Surrogate-model predictions

P21/c MoO2(10-1)/R-3m Al4C3(0001) / ML-predicted r2SCAN+rVV10 (remark: this method failed a lab check: work of separation) / work of separation: 1.18 J m-2
MoB(112) with a Cr(110) overlayer / ML-predicted r2SCAN+rVV10 (remark: this method has passed no lab check, and failed one on pairs that react) / work of separation: 4.36 J m-2
Pm-3n W(111)/Fm-3m PtSn2(111) / ML-predicted r2SCAN+rVV10 / work of separation: 3.16 J m-2
P63/mmc Ti2GaN(0001)/Pm-3n Nb3Ge(100) / ML-predicted r2SCAN+rVV10 / work of separation: 4.4 J m-2
I41md NbAs(001)/P212121 ZnO2H2(101) / ML-predicted r2SCAN+rVV10 (remark: this method failed a lab check: work of separation) / work of separation: 1.62 J m-2
Pm-3m YbIn(110) on Fddd SrN6(001) / ML-predicted r2SCAN+rVV10 (remark: this method failed a lab check: work of separation) / work of separation: 1.05 J m-2
Fm-3m Th(111)/Fm-3m BaF2(110) / ML-predicted r2SCAN+rVV10 (remark: this method failed a lab check: work of separation) / work of separation: 0.68 J m-2
P63/mmc Ti(0001)/P21/c BaO2H2(001) / ML-predicted r2SCAN+rVV10 (remark: this method failed a lab check: work of separation) / work of separation: 1.39 J m-2
I4/m Ti5Se4(110)/Pm-3m CoGa(110) / ML-predicted r2SCAN+rVV10 / work of separation: 1.51 J m-2
P-6m2 MoP(10-11)/Cmcm LaRh(010) / ML-predicted r2SCAN+rVV10 / work of separation: 2.53 J m-2
P63/mmc Ta4AlC3(0001) on F-43m BeTe(110) / ML-predicted r2SCAN+rVV10 (remark: this method failed a lab check: work of separation) / work of separation: 2 J m-2
Fd-3m LaRu2(111) on Pnma BaCu2S2(001) / ML-predicted r2SCAN+rVV10 (remark: this method failed a lab check: work of separation) / work of separation: 2.71 J m-2
P4/nmm BaHI(001)/R-3m RbSmO2(10-14) / ML-predicted r2SCAN+rVV10 / work of separation: 0.23 J m-2
P6/mmm YSi2(11-20) on I41md TaAs(103) / ML-predicted r2SCAN+rVV10 / work of separation: 1.58 J m-2
P6422 TaSi2(10-11)/P212121 ZnO2H2(001) / ML-predicted r2SCAN+rVV10 (remark: this method failed a lab check: work of separation) / work of separation: 1.54 J m-2
Fm-3m LaMg3(100) on I4/m Ti5Te4(110) / ML-predicted r2SCAN+rVV10 / work of separation: 1.17 J m-2
P4/mbm Nb3B2(111)/P63/mmc Ru(10-10) / ML-predicted r2SCAN+rVV10 / work of separation: 5.88 J m-2
PtSi(011) with a Zn(0001) overlayer / ML-predicted r2SCAN+rVV10 (remark: this method has passed no lab check, and failed one on pairs that react) / work of separation: 1.68 J m-2
Fm-3m ThN(100)/P42/nmc HfO2(001) / ML-predicted r2SCAN+rVV10 (remark: this method failed a lab check: work of separation) / work of separation: 2.37 J m-2
Pm-3m NdZn(110)/I41/amd GdVO4(110) / ML-predicted r2SCAN+rVV10 (remark: this method failed a lab check: work of separation) / work of separation: 1.62 J m-2
Fm-3m Rb2S(111)/Cmc21 Si2N2O(100) / ML-predicted r2SCAN+rVV10 / work of separation: 0.8 J m-2
I4/mmm VNi3(112)/Fm-3m Ag(111) / ML-predicted r2SCAN+rVV10 / work of separation: 3.01 J m-2
R-3c Ni3C(01-12)/I41/a BaAu2O4(110) / ML-predicted r2SCAN+rVV10 (remark: this method failed a lab check: work of separation) / work of separation: 3.03 J m-2
I4/mmm Pa(110)/P63mc ZnO(0001)A / ML-predicted r2SCAN+rVV10 (remark: this method failed a lab check: work of separation) / work of separation: 4.12 J m-2
P4/mmm FePd(001) on P63/mmc Pt2Si3(10-10) / ML-predicted r2SCAN+rVV10 / work of separation: 3.53 J m-2
Fddd TiSi2(111)/Pnma Sb2Se3(100) / ML-predicted r2SCAN+rVV10 (remark: this method failed a lab check: work of separation) / work of separation: 0.59 J m-2
Pnma Co2Si(101)/R-3m KNdTe2(10-14) / ML-predicted r2SCAN+rVV10 (remark: this method failed a lab check: work of separation) / work of separation: 1.53 J m-2
P63/mmc Be(0001)/P213 RhSi(100) / ML-predicted r2SCAN+rVV10 / work of separation: 2.61 J m-2
P63/mmc TaS2(0001) on C2/c BiVO4(110) / ML-predicted r2SCAN+rVV10 (remark: this method failed a lab check: work of separation) / work of separation: 0.34 J m-2
Pm-3m BaNbO3(100) on Fm-3m Pd(111) / ML-predicted r2SCAN+rVV10 / work of separation: 2.78 J m-2
R-3m Ti5Al2C3(0001)/Cmm2 V2MoO8(010) / ML-predicted r2SCAN+rVV10 (remark: this method failed a lab check: work of separation) / work of separation: 4.9 J m-2
I41/amd YSi2(001)/I4/mmm TiH2(101) / ML-predicted r2SCAN+rVV10 / work of separation: 2.03 J m-2